Machine-learning estimates for materials that may not exist

Formula & Space group & Case & Functional & Remark & (0/−) level relative to the valence band maximum [eV] \\
\hline
rhombohedral CdZnTe2 & No. 160 & nitrogen substitutional on tellurium & ML-r²SCAN+rVV10 with HSE06 band edges & further charges may be stable & 0.06 \\
monoclinic C10H9BrO3 & No. 4 & nickel substitutional on hydrogen & ML-r²SCAN with HSE06 band edges & further charges may be stable & 3.04 \\
BaMgMoO5 & P63/mmc & K on Ba's site & ML-HSE06 hybrid DFT & further charges may be stable & 0.78 \\
BiSbTe3 & P2/m & N on Te's site & ML-HSE06 hybrid DFT & further charges may be stable & 0.00 \\
Ga2AlN3 & Imm2 & Ir on Ga's site & ML-r²SCAN with HSE06 band edges & further charges may be stable & 2.89 \\
orthorhombic Y2O3 & No. 36 & carbon substitutional on oxygen & ML-HSE06 hybrid DFT & further charges may be stable & 2.97 \\
orthorhombic CsRb2NiTe4 & No. 62 & carbon substitutional on tellurium & ML-r²SCAN+rVV10 with HSE06 band edges & further charges may be stable & 1.14 \\
Zn5Te4S & Imm2 & Co on Zn's site & ML-HSE06 hybrid DFT & further charges may be stable & 1.47 \\